Surrogate-model predictions

{"compound": "monoclinic HfO2", "system": "complex of Y on the Hf sublattice and the V_Hf defect at nearest-neighbour separation", "method": "estimated HSE06", "binding energy for Y_Hf(-1) + v_Hf(+1) → Y_Hf–v_Hf(0) [eV]": 0.67}
{"compound": "Si-I", "system": "interstitial Cu next to interstitial O", "method": "surrogate HSE06", "binding energy of the pair in charge state 0 [eV]": 0.24}
{"compound": "3C-SiC", "space_group": "F-43m", "system": "interstitial Li beside Te replacing a Si atom", "method": "ML-estimated HSE06", "binding energy (positive if they attract) (Te_Si(+2) + Li_i(+1) + 2 e⁻ → Te_Si–Li_i(+1)) [eV]": -0.29}
{"compound": "wurtzite GaN", "space_group": "P63mc", "system": "Si on Ga's site next to interstitial Cu", "method": "ML-estimated HSE06", "binding energy (positive if they attract) (Si_Ga(+1) + Cu_i(+1) → Si_Ga–Cu_i(+2)) [eV]": -0.38}